Estimates, from a fitted model

Columns: ML-estimated band gap [eV]; ML-estimated energy of formation [eV/atom]; ML-estimated total thermal conductivity [W/(m K)]; ML-estimated shear modulus [gigapascals]; ML-estimated point of fusion [K]
RbPr2Ag3Se5 = 1.67 -1.28 0.61 21.4 1295
Ca6TiO8 = 4.47 -3.33 3.85 76 2383
C2/m C2O8PbTi = 2.80 -1.77 2.55 32.9 1034
KBaH3 = 4.31 -0.49 3.12 15.1 1014
As1.99N0.01Te3 = 0.67 -0.05 1.05 19.2 654
Dy3Al0.5SiTe0.28S6.72 = 2.39 -1.83 0.92 33.2 1541
AgLuTe2 = 1.20 -0.95 0.95 21.4 1355
Li2PSe3 = 2.67 -0.86 1.64 16.7 890
BaSmAgS3 (No. 62) = 2.45 -1.86 0.99 29.0 1539
Rb0.97Cs0.03AuI3 = 1.08 -0.72 0.473 5.9 714
AgZn2YTe4 = 1.02 -0.77 0.95 18.1 1246
SmYFe2Se6 = 0.60 -1.27 1.05 29.7 1385
La5CrFeBi2Se13 = 0.58 -1.44 0.69 24.7 1444
Sr3Sb2 = 1.20 -1.14 1.31 19.1 1695
Cu2Hg0.9Mn0.1SnS4 = 0.98 -0.41 1.70 23.5 1095
CaB0.96Al0.04O3 = 6.32 -3.01 3.19 41.3 1526